| Crystal | Theory | Remark | Result |
|---|---|---|---|
| amorphous Si0.89Ti0.11O1.607N0.262 | ML-DFT (r2SCAN) | a learned potential made the glass | predicted E_gap (incl. tail states) 2.4 eV |
| amorphous La0.71Ge0.29O1.196N0.299 | ML-hybrid DFT (HSE06) | a learned potential made the glass | predicted E_gap (incl. tail states) 3.9 eV |
| amorphous Ge26Si11Se63 | ML-r2SCAN+D3 | a learned potential made the glass | predicted energy gap excluding band tails 1.8 eV |
| amorphous Ga0.78Ta0.22O1.57N0.1 | ML-hybrid DFT (HSE06) | a learned potential made the glass | predicted E_gap (incl. tail states) 4.2 eV |
| amorphous Ge41Si7S52 | ML-hybrid DFT (HSE06) | a learned potential made the glass | predicted energy gap excluding band tails 2.2 eV |
| amorphous Al7Ge8As35Se50 | ML-r2SCAN+D3 | a learned potential made the glass | predicted energy gap excluding band tails 1.7 eV |
| amorphous (SiO2)0.449(Al2O3)0.224(MgO)0.269(La2O3)0.058 | ML-DFT (r2SCAN) | a learned potential made the glass | predicted E_gap (incl. tail states) 4.2 eV |
| amorphous Ga40Sb9Se51 | ML-hybrid DFT (HSE06) | a learned potential made the glass | predicted energy gap excluding band tails 2.3 eV |
| amorphous S55Y45 oxide | ML-DFT (r2SCAN) | a learned potential made the glass | predicted E_gap (incl. tail states) 4.4 eV |
| amorphous Ga11Si18Te71 | ML-hybrid DFT (HSE06) | a learned potential made the glass | predicted energy gap excluding band tails 1.5 eV |
| amorphous Ga7Si13Te63Se17 | ML-hybrid DFT (HSE06) | a learned potential made the glass | predicted energy gap excluding band tails 1.5 eV |
| amorphous Se80S20 (at.%) | ML-hybrid DFT (HSE06) | a learned potential made the glass | predicted energy gap excluding band tails 2.4 eV |
| amorphous (SiO2)0.701(Y2O3)0.299 | ML-DFT (r2SCAN) | a learned potential made the glass | predicted E_gap (incl. tail states) 4.7 eV |
| amorphous (Al2O3)0.408(TiO2)0.592 | ML-hybrid DFT (HSE06) | a learned potential made the glass | predicted E_gap (incl. tail states) 4.2 eV |
| amorphous Si92Mn8 oxynitride with 6% N | ML-DFT (r2SCAN) | a learned potential made the glass | predicted E_gap (incl. tail states) 3.5 eV |
| amorphous Sn14Si5Se81 | ML-hybrid DFT (HSE06) | a learned potential made the glass | predicted energy gap excluding band tails 2.0 eV |
| amorphous (SiO2)0.621(Sc2O3)0.207(La2O3)0.172 | ML-DFT (r2SCAN) | a learned potential made the glass | predicted E_gap (incl. tail states) 4.4 eV |
| amorphous Si0.63Ta0.37O1.209N0.651 | ML-hybrid DFT (HSE06) | a learned potential made the glass | predicted E_gap (incl. tail states) 3.3 eV |
| amorphous Ge30As12Sb16Te42 | ML-r2SCAN+D3 | a learned potential made the glass | predicted energy gap excluding band tails 1.0 eV |
| amorphous Si0.54Sr0.29La0.17O1.349N0.184 | ML-DFT (r2SCAN) | a learned potential made the glass | predicted E_gap (incl. tail states) 3.6 eV |
| amorphous (Al2O3)0.417(La2O3)0.25(SiO2)0.333 | ML-hybrid DFT (HSE06) | a learned potential made the glass | predicted E_gap (incl. tail states) 5.5 eV |
| amorphous Ga8Si29As21Se42 | ML-hybrid DFT (HSE06) | a learned potential made the glass | predicted energy gap excluding band tails 2.3 eV |
| amorphous Ga4Si7As30Se59 | ML-r2SCAN+D3 | a learned potential made the glass | predicted energy gap excluding band tails 1.8 eV |
| amorphous (SiO2)0.614(Al2O3)0.307(TiO2)0.078 | ML-DFT (r2SCAN) | a learned potential made the glass | predicted E_gap (incl. tail states) 3.2 eV |